Estimates, from a fitted model

Columns: ML-estimated enthalpy of formation [eV/atom]; ML-estimated total thermal conductivity [W m⁻¹ K⁻¹]; ML-estimated shear modulus G [GPa]
Yb3Pb2 (R-3m) is -0.64 2.7 20.9
Ag3Ga is -0.05 100 25.2
Cs4Ge23 is -0.10 5.7 28.4
MgPbO3 is -1.8 6.4 67
Au3Pb (Pm-3n) is -0.03 32 18.9
SiPtO4 is -1.8 19 73
Zr15Ti35Au50 is -0.49 26 60
Lu54Os17 is -0.36 6.7 35.1
hexagonal LiNdF4 (P-6) is -4.1 4.0 35.0
LaTm5NiO10 is -3.6 2.0 79
As5Ga3 is -0.31 5.2 36.7
CuAg3Se2 is -0.17 0.28 14.6
Ca2.95Sr0.05MnZnO6 is -2.7 1.8 72
Cl6HgRb4 is -1.9 0.53 6.4
CeP5 is -0.68 3.7 30.9
Gd2Ag is -0.22 8 17.9
Mg2FeAsO6 is -2.2 5.7 65
NbAl1.47Cu0.53 is -0.45 30 106
Ta3PrHg2WO13 is -2.6 1.2 47.5
cubic NbOs0.174C0.696 (Fm-3m) is -0.58 19 147
Fe(LaS2)2 is -1.9 1.3 31.9
Ba2AgBr5 is -2.1 0.51 11.9
ZnGa3PO8 is -2.3 3.5 53
Sr2Zn4B2WO12 is -2.4 1.6 38.1
Pd2Cu is -0.08 90 47.2
NiSn4 is -0.16 30 30.5
F5O6Tc2Tm is -2.3 1.7 18.1
KCS2 is -0.58 1.7 6.7
Gd4Ru3O12 is -2.6 3.4 75
Na4RuO4 is -1.6 3.1 24.7
K2TeBr4 is -1.3 0.51 6.4
PO2 is -2.2 5.0 18.0